Output of a DFT surrogate (not first-principles results):

compound  theory  remark  n-type barrier height [eV]
Cd2SiAs4 (001) (Pnma) contacted by Mo3Ga (100), fit 2  ML-r²SCAN+rVV10 with HSE06 band edges  this method failed a lab check  0.8
Rb2PaF7 (11-1) contacted by Ta2AlC (0001)  ML-r²SCAN+rVV10 with HSE06 band edges  this method failed a lab check  0.6
Im-3m Fe(100) on P4/nmm SmSF(001)  ML-r²SCAN+rVV10 with HSE06 band edges  this method failed a lab check; 4f levels left out  -0.2
orthorhombic BaTiO3 (100) contacted by TiAl (110)  ML-r²SCAN+rVV10 with HSE06 band edges  this method failed a lab check  0.3
Pm-3m CoGa(110) on Pa-3 PtAs2(110)  ML-r²SCAN+rVV10 with HSE06 band edges  this method failed a lab check  0.1
Fm-3m Al(111) on P3121 GaPO4(10-12), fit 2  ML-r²SCAN+rVV10 with HSE06 band edges  this method failed a lab check  1.9
AgScSe2 (10-10) contacted by HfC (100)  ML-r²SCAN+rVV10 with HSE06 band edges  this method failed a lab check  0.7
Pm-3m LaSn3(110) on Cmcm SnSe(010)  ML-r²SCAN+rVV10 with HSE06 band edges  this method failed a lab check  -0.1
InGaO3 (11-20) contacted by Cu (100)  ML-r²SCAN+rVV10 with HSE06 band edges  this method failed a lab check  0.4
Pm-3m SmRh(110) on F-43m GaP(110)  ML-r²SCAN+rVV10 with HSE06 band edges  this method failed a lab check; 4f levels left out  1.1
RuSi (110) contacted by SiTe2 (0001)  ML-r²SCAN+rVV10 with HSE06 band edges  this method failed a lab check  0.3
Zr3GeO8 (103) contacted by Mo2B (001)  ML-r²SCAN+rVV10 with HSE06 band edges  this method failed a lab check  1.6